Surrogate-model predictions

Formula; Functional; Remark; Work of interfacial separation [J m-2]
film of P63/mmc NiSb(0001) on P4/mmm CuAu(110); ML-r2SCAN+rVV10; -; 2.9
I4/mmm Pa(110) on P-43m Cu3NbSe4(110); ML-r2SCAN+rVV10; this method failed a lab check: work of separation; 2